compound; space group; method; estimated electronic band gap [eV]
Hf2NiO6; P21/c; ML-HSE06; 2.25
Cd3LaSb3; P63/m; ML-HSE06; 0.73
Ba2B12As3S18; P-1; ML-HSE06+D3; 1.62
Al2O4; C2/m; an ML model of an optimally tuned hybrid with spin-orbit coupling; 8.20
KIO3; R3; ML-HSE06; 4.18
Cu2TiF6; P42/mnm; ML-HSE06; 1.73
La3Y2NbN6; C2/m; ML-HSE06; 0.00
Ti5Mn3CaBa7O24; Cm; ML-HSE06; 2.57
KLiO3; Pccn; ML-GW (G0W0 from r2SCAN); 5.62
Ti2LaO5; Pmmn; ML-HSE06; 0.73
InAgTeS; Cc; ML-HSE06; 1.20
Nb26H22O2N6S16; P-1; ML-HSE06+D3; 0.00